Values estimated by a neural network for real and hypothetical materials.

| compound | symmetry | system | theory | remark | result |
|---|---|---|---|---|---|
| Zr4ZnAlO2 | P-6m2 | - | ML-r²SCAN | - | B_0 142 GPa |
| Pmn21 Cu2ZnSiS4(010) on Pnnm In4Se3(100) | - | - | ML-r²SCAN+rVV10 with HSE06 band edges | - | VBM of Cu2ZnSiS4 relative to In4Se3 -0.70 eV |
| LaCuSe2 | P21/c | Br on Se's site, in the growth that favours it most | ML-r²SCAN with HSE06 band edges | further charges may be stable | midgap formation energy 0.85 eV |
| Sc3Pd8Mg | R3m | - | ML-r²SCAN | - | Drude plasma frequency 3.48 eV |
| Fe1 In1 O5 Pt1 | P1, #1 | - | ML-r²SCAN+U | - | m_h* 3.13 m0 |
| Hf(0001)–single-layer WSSe (S side down) interface | - | - | ML-r²SCAN+rVV10 | - | unrelaxed work of separation W_sep 2.71 J m⁻² |
| AgPH2O2 in bilayer form | - | - | ML-r²SCAN+rVV10 | this method failed a lab check | ideal work of separation 0.233 J m⁻² |
| a-As8Se67Sn25 | - | - | ML-r²SCAN+rVV10 | a learned potential made the glass | ΔE_f -0.20 eV/atom |
| In6Si4Ag8Te21 | R-3 | - | ML-r²SCAN+rVV10 | - | B_0 32.5 GPa |
| InP0.9375As0.0625/Al0.25In0.75P heterostructure, pseudomorphic on GaAs(001) | - | - | ML-HSE06 + spin-orbit coupling | this method failed a lab check | VBM of InAs0.0625P0.9375 relative to In0.75Al0.25P 0.27 eV |
| Ga1 La1 Mo1 O6 | P21/m, #11 | one gallium and one molybdenum atom with their lattice sites swapped, charge: 0 | ML-r²SCAN | - | E_f (close antisite pair) 1.84 eV |
| Sr0.5Ba0.5TiO3/K0.5Na0.5Ta0.5Nb0.5O3 heterostructure, pseudomorphic on LaScO3(001) | - | - | an ML model of a dielectric-dependent hybrid + spin-orbit coupling | this method failed a lab check | VBM of Ba0.5Sr0.5TiO3 relative to K0.5Na0.5Ta0.5Nb0.5O3 0.23 eV |
| C4H10CaN8O6 | P-1, #2 | - | ML-r²SCAN+rVV10 | - | m_h* 11.3 m0 |
| amorphous Ga20Se35Ge45 | - | - | ML-HSE | a learned potential made the glass | estimated energy gap excluding band tails 1.81 eV |
| In0.25Al0.125Ga0.625As/ZnS0.0625Se0.375Te0.5625 on ZnS0.5Se0.5(001) | - | - | ML-HSE06 + spin-orbit coupling | this method failed a lab check | VBM of In0.25Al0.125Ga0.625As relative to ZnS0.0625Se0.375Te0.5625 0.15 eV |
| Bi1 La1 Mg1 Sc1 | F-43m, #216 | - | ML-r²SCAN | - | modulus of rigidity 21.2 GPa |
| Ni1 Os1 Sb4 | P2/m, #10 | (10-1)-oriented surface | ML-RPBE | - | adsorption energy of atomic hydrogen at the GGA-RPBE level -0.26 eV |
| F5 In1 Zn1 | C2/c, #15 | (100)-oriented surface | ML-r²SCAN | - | E_surf 0.41 J m⁻² |
| RhSb2 | P21/c | O on Sb's site | ML-r²SCAN with HSE06 band edges | further charges may be stable | (0/+1) level relative to the valence band maximum 0.08 eV |
| Mo1 Pt1 Ta2 | P2/m, #10 | - | ML-r²SCAN | - | formation enthalpy -0.39 eV/atom |
| F6 Hg2 Zn1 | Cmce, #64 | (001)-oriented surface, from the bulk band edges | ML-HSE | - | ionization potential (IP) 9.18 eV |
| amorphous Ba42In22Ta20Sr16 oxide | - | - | ML-r²SCAN+rVV10 | a learned potential made the glass | mass density (ρ) 6.09 g/cm³ |
| Fe2 O7 Ti2 | P-1, #2 | - | ML-r²SCAN+U and HSE06 | - | low-frequency dielectric constant 26.6 |
| Ca2N–single-layer Bi2Te3 interface | - | - | ML-r²SCAN+rVV10 | - | unrelaxed work of separation W_sep 2.00 J m⁻² |